Machine-learning estimates for materials that may not exist

ML-r²SCAN+rVV10 gives KHgTlTe (space group F4̄3m, #216) an effective hole mass of 0.58 m₀.
ML-HSE06 with spin-orbit coupling where it matters, averaged at 300 K, over all directions predicts that PtPO₃ (space group Imma, #74) (carriers: holes) has a ⟨m_h*⟩ (HSE06) of 0.86 m₀.
ML-r²SCAN gives Cs₃As₅O₉ (space group Pca2₁, #29) an effective hole mass of 8.8 m₀.
ML-r²SCAN+rVV10 gives K₂B₂₄C₂₈SO₁₀ (space group I4/mmm, #139) an effective hole mass of 0.83 m₀.
ML-r²SCAN gives Ac2YSc9Te6S12 (space group P21/m) an effective hole mass of 0.55 m₀.
ML-r²SCAN+rVV10 predicts that C10H9NO4 (space group P-1) has an effective hole mass of 7.8 m₀.
ML-r²SCAN+U gives SrNiCr₂O₈ (space group R3̄, #148) an effective hole mass of 3.9 m₀.
ML-r²SCAN+U+rVV10 predicts that LiFeCl4 (space group Pnma) has an effective hole mass of 4.5 m₀.
ML-r²SCAN+rVV10 gives TlSrLaBr₆ (space group P3̄1c, #163) an effective hole mass of 0.97 m₀.
ML-r²SCAN+U predicts that CuNb2O6 (space group Immm) has an effective hole mass of 3.00 m₀.
ML-r²SCAN gives La₂HfIr₆Se₁₄ (space group R3̄c, #167) an effective hole mass of 1.04 m₀.
ML-r²SCAN+U gives SrMn(CS₃)₂ (space group R3̄, #148) an effective hole mass of 2.68 m₀.
ML-r²SCAN gives Ba₂CaPbS₄ (space group Pmma, #51) an effective hole mass of 0.73 m₀.
ML-r²SCAN+rVV10 predicts that K3Rb3Mg4Cd2P6 (space group P-1) has an effective hole mass of 1.26 m₀.
ML-r²SCAN+rVV10 gives C₁₆H₁₆FBrO₃ (space group P2₁, #4) an effective hole mass of 11.7 m₀.
ML-r²SCAN+rVV10 predicts that Ba8Bi3SbSe2 (space group C2) has an effective hole mass of 1.02 m₀.
ML-r²SCAN+rVV10 gives Tl₄La₃CeS₈ (space group R3̄m, #166) an effective hole mass of 26.3 m₀.
ML-r²SCAN predicts that Mg₂GaO₂As (space group Cmc2₁, #36) has an effective hole mass of 0.93 m₀.
ML-r²SCAN gives SrAgW₂O₈ (space group P1̄, #2) an effective hole mass of 2.11 m₀.
ML-r²SCAN+U predicts that Dy2NiAlO6 (space group P21) has an effective hole mass of 3.09 m₀.
ML-r²SCAN+U gives RbNa₂Co₂F₇ (space group C2, #5) an effective hole mass of 25.5 m₀.
ML-r²SCAN predicts that LiCaAlAs₂ (space group C2/m, #12) has an effective hole mass of 0.55 m₀.
ML-r²SCAN predicts that AcAlSeS2 (space group P21/m) has an effective hole mass of 0.82 m₀.
ML-r²SCAN+U predicts that SrYMnFeO₆ (space group P1, #1) has an effective hole mass of 1.24 m₀.